Surrogate-model predictions

Al(100)/Mg(10-10) by surrogate r2SCAN+rVV10 => work of interfacial separation 1.6 J/m²
Zr9S2(001)/NdSb(100) by surrogate r2SCAN+rVV10 => work of interfacial separation 2 J/m²
TiSe(10-10)/SiO2(001) (P4_12_12) by surrogate r2SCAN+rVV10 (remark: this method failed a lab check: work of separation) => work of interfacial separation 1.7 J/m²
I4/m Nb5Te4(110) on Pm-3m Ni3Si(100) by surrogate r2SCAN+rVV10 => work of interfacial separation 2.5 J/m²
Fd-3m LuRh2(110) on Cmc21 Ge2ON2(110) by surrogate r2SCAN+rVV10 (remark: this method failed a lab check: work of separation) => work of interfacial separation 2.8 J/m²
Fm-3m Cu(110) on Fm-3m CoO(100) by surrogate r2SCAN+rVV10 (remark: this method failed a lab check: work of separation) => work of interfacial separation 1.4 J/m²
SrTe(100)/Li2CN2(101) by surrogate r2SCAN+rVV10 => work of interfacial separation 0.5 J/m²
MgAu(111)/AuZn(110) by surrogate r2SCAN+rVV10 => work of interfacial separation 2 J/m²